Machine-learning estimates, not calculations

Calculations on a P-3m1 magnesium bromide (0001)/I-42d copper gallium diselenide (101) stack with estimated r2SCAN+rVV10 yield an interface separation energy of 0.15 J/m2. Calculations on a Pnma nickel germanide (001)/P6/mmm BaAg5(11-21) stack with estimated r2SCAN+rVV10 yield an interface separation energy of 2.03 J/m2.